ML estimates for materials that may not exist:

orthorhombic magnesium indium gallium sulfide (MgInGaS4) in No. 74 | ML-r²SCAN | gap to the next-higher conduction band 0.67 eV
monoclinic Sr6H12O in No. 7 | ML-r2SCAN+rVV10 | gap to the next-higher conduction band 0.04 eV
C16H12N2O5 in P-1 | ML-r2SCAN+rVV10 | gap to the next-higher conduction band 0.08 eV
SrThO3 in P63mc | ML-r²SCAN | gap to the next-higher conduction band 0.54 eV
orthorhombic sodium calcium protactinium telluride (NaCaPaTe4) in No. 74 | ML-r2SCAN+rVV10 | gap to the next-higher conduction band 0.01 eV
Sr3Cd2Hg4P6 in P-62c | ML-r2SCAN+rVV10 | gap to the next-higher conduction band 0.39 eV
Ba3Mg(CN2)N2 in Cc | ML-r²SCAN | gap to the next-higher conduction band 0.09 eV
NaCaBO3 in C2/c | ML-r²SCAN | gap to the next-higher conduction band 1.76 eV
tetragonal strontium tin arsenide (Sr4SnAs4) in No. 137 | ML-r2SCAN+rVV10 | gap to the next-higher conduction band 0.14 eV
Mg2Sn2SbP3 in C2 | ML-r2SCAN+rVV10 | gap to the next-higher conduction band 0.35 eV
monoclinic RuCu2TaHfO9 in No. 15 | ML-r2SCAN+U | gap to the next-higher conduction band 0.05 eV
CsCeCl5 in C2/c | ML-r2SCAN+rVV10 | gap to the next-higher conduction band 0.03 eV